Approximate values from a learned model for real and hypothetical materials (not calculations):

## Fe1 O3 Tl1 in R-3c
ML-HSE06 results
electronic contribution to the dielectric constant: 6.40

## Bi<sub>2</sub>Si<sub>2</sub>O<sub>7</sub> in Fd-3m
ML-HSE06 results
electronic contribution to the dielectric constant: 5.13

## baria (BaO) in I-43d
ML-r2SCAN results
clamped-ion permittivity ε<sub>∞</sub> computed with the r2SCAN functional: 3.89

## SrCu<sub>2</sub>Se<sub>2</sub> in Pnma
ML-r2SCAN results
clamped-ion permittivity ε<sub>∞</sub> computed with the r2SCAN functional: 8.9